Rough figures, taken from calculations and perturbed at random

formula	symmetry	case	theory	remark	result
β-Si3N4	-	nearest-neighbor pair of Ti replacing a Si atom and substitutional P on the Si sublattice	approximate HSE06	some electrons of P_Si–Ti_Si(-3) may be the host's own; some electrons of P_Si–Ti_Si(-4) may be the host's own; P_Si–Ti_Si(-4) may not be converged	energy of the -3/-4 transition above the valence band top 5.48 eV
alpha-quartz GeO2	P3121	Al_Ge-Y_Ge complex	approximate HSE06	Al_Ge–Y_Ge can rearrange into a lower defect	-1/-2 thermodynamic level (from VBM) 2.96 eV
cubic diamond (C)	-	complex of arsenic substituting for carbon and a carbon atom at an interstitial site	approximate HSE06	-	+1/0 thermodynamic level (from VBM) 1.95 eV
HfZrO4	Pc	W_Hf-Y_Zr complex, an ordered alloy	approximate HSE06	-	+1/0 thermodynamic level (from VBM) 2.89 eV
diamond cubic Si	Fd-3m	P_Si-Si_i complex	approximate HSE06	P_Si–Si_i(0) has rearranged away from the named sites; P_Si–Si_i(-1) has rearranged away from the named sites	0/-1 level relative to the VBM 0.71 eV
monoclinic HfO2	P21/c	Sn-on-Hf substitution paired with the Nb-on-Hf substitution at nearest-neighbour distance	approximate HSE06	-	(0/-2) level measured from the valence band maximum 4.66 eV
wurtzite GaN	-	C on N's site next to Cd on Ga's site	approximate HSE06	C_N–Cd_Ga(+4) may not be converged	thermodynamic +4/+2 level above the valence band 0.66 eV
cubic Sc2O3	Ia-3	Sc vacancy	approximate HSE06	the host may rearrange around v_Sc(+1)	+1/0 level relative to the VBM 0.94 eV